{"formula": "Fm-3m NaF(100)/Fm-3m RaF2(110) junction", "xc": "ML-r²SCAN+rVV10", "remark": "this method failed a lab check", "work of separation W_sep [J/m^2]": 0.37}
{"formula": "Fm-3m Li2O(111) on Fdd2 PtF4(100)", "xc": "ML-r²SCAN+rVV10", "remark": "this method failed a lab check", "work of separation W_sep [J/m^2]": 1.36}